Approximate values from a learned model (not simulated directly)

Compound; Symmetry; System; Method; Remark; Result
Lu₃Cu₃Bi₄ intermetallic; I4̄3d; V_Bi⁰ center, at the Bi-rich extreme; ML-r2SCAN meta-GGA; -; formation energy 2.4 eV
film of trigonal TiTe₂ (0001) on cubic RuS₂ (100); -; -; ML-r²SCAN+rVV10 with HSE06 band edges; this method failed a lab check; n-type Schottky barrier 0.5 eV
β-Ga₂O₃ (001)/V₂C interface; -; -; ML-r²SCAN with HSE06 band edges; this method failed a lab check; n-type Schottky barrier 0.1 eV
zinc selenide; F4̄3m; Fe_Zn center; ML-HSE06 hybrid DFT; further charges may be stable; ε(+1/0) − Ev 0.4 eV
HFeAs₂O₇; P1̄; -; ML-r²SCAN+U; -; ΔHf -1.4 eV/atom
niobium aluminum nitride Nb₃AlN; Cmcm; (1 0 1) facet; an ML model of the study of adsorption in HSE06 (starting from r²SCAN's structures); -; adsorption energy E_ads of OH calculated with the HSE06 hybrid functional -1.8 eV
Nb₃Ru intermetallic; Pm3̄n; (2 1 1) facet; ML-r²SCAN+rVV10; -; work function 4.0 eV
Mn6AuGe6; P6/mmm; -; ML-r2SCAN meta-GGA; -; predicted bandgap 0.0 eV